Machine-learning estimates, not calculations

At the surrogate HSE06 level, Ti on B's site next to interstitial F in BN [F-43m] shows a binding energy (positive if they attract) (Ti_B(+1) + F_i(0) → Ti_B–F_i(+1)) of 1.18 eV.